Machine-learned estimates follow: all values approximate what the named method would give, and none is a calculation or measurement. Some random noise has been added.

We consider Ta (110) on MoSi-terminated A15-type Mo3Si (001) with nitrogen at a dose of 1.3e15 cm^-2 where the two meet (remark: not checked against measurements), for which the ML-r2SCAN work of separation is about 1.92 J m⁻².
This section concerns the (Mo_Si + Co_i) complex in diamond cubic silicon (No. 227), whose E_bind (positive means attraction) for neutral pair from neutral constituents in ML-HSE06 is 1.5 eV.
For the relaxed interfacial work of separation for rutile-type RuO2 (110) coated with Ru (0001), with nitrogen at 3.4 atoms per nm² at the boundary (remark: this method has passed no lab check, and failed one on pairs that react), the ML-r2SCAN+rVV10 value is 1.55 J m⁻².
The predicted complex binding energy for neutral defects (positive means attraction) for a complex of bromine on the oxygen site and niobium on the hafnium site in o-HfO2 (Pca21), using ML-HSE06, is about 1.5 eV.
Density functional theory with ML-r2SCAN puts the work of separation (relaxed separated slabs minus the joined interface, per unit area, with the impurity on its preferred side) for TaN-terminated TaN (0001) (ε-TaN type) coated with Sc (0001), with oxygen at 4.3 atoms per nm² at the boundary (remark: not checked against measurements) at 4.73 J m⁻².
Note that the ML-r2SCAN interface segregation energy for an interface between Gd3Si5 and Ge (001) containing the oxygen interstitial (remark: an idealized interface) is -3.13 eV.
Note that the ML-r2SCAN segregation energy (best interface site versus semiconductor bulk, negative values favour pile-up) for one cobalt atom in an interstitial position at the plane of contact between Ti2Pd and Ge (110) (remark: an idealized interface) is -2.8 eV.
Note that the ML-HSE06 association energy (neutral pair from neutral constituents, positive if bound) for the Zr_Mg–Ca_Mg complex in rock salt magnesium oxide is 0.72 eV.
In this work, the film-substrate work of separation (including relaxation, with the impurity remaining on the surface where it is more stable) for Au (111) on rock salt-type TiN (001) with hydrogen at an areal density of 3.4 nm^-2 between them (remark: this method has passed no lab check, and failed one on pairs that react) at the ML-r2SCAN+rVV10 level is 1.5 J m⁻².
Within ML-r2SCAN, the minimum segregation energy (interface minus semiconductor interior, at the most favourable site) for the Ru_i defect placed at the TaB2 (AlB2 type)-on-SiGe (110) interface (remark: an idealized interface) comes to -2.36 eV.
Within ML-r2SCAN, the interface segregation energy (referenced to the dopant inside the semiconductor, negative if the best interface site attracts it) for the Fe_i defect at the buried interface of Ca (fcc)-covered SiGe (110) (remark: an idealized interface) comes to -1.1 eV.
